# Neural-network predictions for real and hypothetical materials

CaIn3GeN5 (Cmc21), Al on Ge's site / an ML model of the study of a defect (r2SCAN, against HSE06's band edges, with one trapped carrier's self-interaction removed) (remark: further charges may be stable) / defect formation enthalpy at mid-gap EF under the growth conditions most favourable to the defect: 1.01 eV
rhombohedral Gd2Y3Sc27O48 (R-3), Y antisite on the Gd site (Y_Gd), at the defect's most favorable μ limit / ML-r2SCAN with HSE06 band edges (remark: further charges may be stable) / defect formation energy at mid-gap: 0.00 eV
MgWO4 (P2/c), interstitial Na, in the growth that favours it most / ML-r2SCAN with HSE06 band edges (remark: further charges may be stable) / defect formation energy at mid-gap: 0.69 eV
monoclinic Zn2Si2SbAs3 (C2), H interstitial (H_i), at the defect's most favorable μ limit / ML-r2SCAN with HSE06 band edges (remark: further charges may be stable) / defect formation energy at mid-gap: 1.68 eV
Ag2GaAlS4 (I-4), Si on Ga's site, in the growth that favours it most / ML-r2SCAN with HSE06 band edges (remark: further charges may be stable) / defect formation energy at mid-gap: 0.52 eV
orthorhombic ZrO2 (Pbca), N dopant on an O site (N_O), at the defect's most favorable μ limit / ML-r2SCAN with HSE06 band edges (remark: further charges may be stable) / defect formation energy at mid-gap: 1.64 eV
titanite-type CaAlTaO5, N dopant on an O site (N_O), at the defect's most favorable μ limit / ML-r2SCAN with HSE06 band edges (remark: further charges may be stable) / defect formation energy at mid-gap: 1.84 eV
rhombohedral MgZnTeSe (R3m), F dopant on a Se site (F_Se), at the defect's most favorable μ limit / ML-r2SCAN+rVV10 with HSE06 band edges (remark: further charges may be stable) / defect formation energy at mid-gap: 1.74 eV
cubic CdTe (F-43m), N dopant on a Te site (N_Te), at the defect's most favorable μ limit / ML-r2SCAN+rVV10 with HSE06 band edges (remark: further charges may be stable) / defect formation energy at mid-gap: 2.89 eV
ZrSe2 (P-3m1), interstitial Li, in the growth that favours it most / ML-r2SCAN+rVV10 with HSE06 band edges (remark: further charges may be stable) / defect formation energy at mid-gap: -0.54 eV
orthorhombic Li2CuSnBS5 (C222_1), S self-interstitial (S_i), at the defect's most favorable μ limit / ML-r2SCAN with HSE06 band edges (remark: further charges may be stable) / defect formation energy at mid-gap: 1.56 eV
monoclinic Al2O3 (C2/m), Ti dopant on an Al site (Ti_Al), at the defect's most favorable μ limit / ML-r2SCAN with HSE06 band edges (remark: further charges may be stable) / defect formation energy at mid-gap: 0.30 eV
sillenite Bi12GeO20, Br dopant on an O site (Br_O), at the defect's most favorable μ limit / ML-r2SCAN with HSE06 band edges (remark: further charges may be stable) / defect formation energy at mid-gap: 1.33 eV
tetragonal HgMg3Te4 (I-42m), La dopant on a Hg site (La_Hg), at the defect's most favorable μ limit / ML-r2SCAN+rVV10 with HSE06 band edges (remark: further charges may be stable) / defect formation energy at mid-gap: 1.56 eV
BiVO4 (Pbcn), Mo on V's site, in the growth that favours it most / ML-r2SCAN with HSE06 band edges (remark: further charges may be stable) / defect formation energy at mid-gap: -0.93 eV
cubic BeCoCr4O8 (F-43m), Li dopant on a Be site (Li_Be), at the defect's most favorable μ limit / ML-r2SCAN with HSE06 band edges (remark: further charges may be stable) / defect formation energy at mid-gap: -0.39 eV
orthorhombic B4C (Cmc2_1), N dopant on a C site (N_C), at the defect's most favorable μ limit / ML-r2SCAN with HSE06 band edges (remark: further charges may be stable) / defect formation energy at mid-gap: 2.07 eV
orthorhombic Ba2Al2Hf2O9 (Pbcn), Hf antisite on the Al site (Hf_Al), at the defect's most favorable μ limit / ML-r2SCAN with HSE06 band edges (remark: further charges may be stable) / defect formation energy at mid-gap: -0.18 eV
monoclinic GeSeS (C2/c), vacant Ge site (Vac_Ge), at the defect's most favorable μ limit / ML-r2SCAN with HSE06 band edges (remark: further charges may be stable) / defect formation energy at mid-gap: 1.89 eV
tetragonal CdZn3Se4 (P-4m2), Li dopant on a Zn site (Li_Zn), at the defect's most favorable μ limit / ML-r2SCAN+rVV10 with HSE06 band edges (remark: further charges may be stable) / defect formation energy at mid-gap: 0.00 eV
cubic MgSc2Se4 (Fd-3m), Se antisite on the Mg site (Se_Mg), at the defect's most favorable μ limit / ML-r2SCAN with HSE06 band edges (remark: further charges may be stable) / defect formation energy at mid-gap: 1.28 eV
NASICON-type SrZr4(PO4)6, N dopant on an O site (N_O), at the defect's most favorable μ limit / ML-r2SCAN with HSE06 band edges (remark: further charges may be stable) / defect formation energy at mid-gap: 1.98 eV
rhombohedral La9InGe3S21 (R3), N dopant on a S site (N_S), at the defect's most favorable μ limit / ML-r2SCAN+rVV10 with HSE06 band edges (remark: further charges may be stable) / defect formation energy at mid-gap: 2.43 eV
BaMgSnWO6 (R3m), Al on Ba's site, in the growth that favours it most / ML-r2SCAN with HSE06 band edges (remark: further charges may be stable) / defect formation energy at mid-gap: 2.44 eV
tetragonal Ga3AlP4 (I-42m), F interstitial (F_i) / an ML model of the study of a defect (r2SCAN, against HSE06's band edges) (remark: further charges may be stable) / defect formation enthalpy at mid-gap EF under the growth conditions most favourable to the defect: 2.26 eV
orthorhombic Bi2WO6 (Pca2_1), Nb dopant on a W site (Nb_W), at the defect's most favorable μ limit / ML-r2SCAN with HSE06 band edges (remark: further charges may be stable) / defect formation energy at mid-gap: 0.57 eV
orthorhombic Zn4OS3 (Pmn2_1), O self-interstitial (O_i), at the defect's most favorable μ limit / ML-r2SCAN with HSE06 band edges (remark: further charges may be stable) / defect formation energy at mid-gap: 2.04 eV
cubic Cu3VSe4 (P-43m), vacant Se site (Va_Se), at the defect's most favorable μ limit / ML-r2SCAN with HSE06 band edges (remark: further charges may be stable) / defect formation energy at mid-gap: 2.64 eV
rhombohedral RbLuS2 (R-3m), S antisite on the Lu site (S_Lu), at the defect's most favorable μ limit / ML-r2SCAN+rVV10 with HSE06 band edges (remark: further charges may be stable) / defect formation energy at mid-gap: 2.62 eV
rhombohedral InGeTe3 (R-3), Sb dopant on a Te site (Sb_Te), at the defect's most favorable μ limit / ML-r2SCAN+rVV10 with HSE06 band edges (remark: further charges may be stable) / defect formation energy at mid-gap: 0.96 eV
Mg3Mo2F12 (Cmm2), Cu on Mg's site, in the growth that favours it most / ML-r2SCAN with HSE06 band edges (remark: further charges may be stable) / defect formation energy at mid-gap: 0.26 eV
Y3Au3Bi4 (I-43d), interstitial S, in the growth that favours it most / ML-r2SCAN+rVV10 with HSE06 band edges (remark: further charges may be stable) / defect formation energy at mid-gap: 2.45 eV